Estimates from a network trained on simulations for known or invented materials.

[ML-r2SCAN] Rh4BiP in P4/mmm: reflectivity for light of wavelength 550 nm = 54.1 %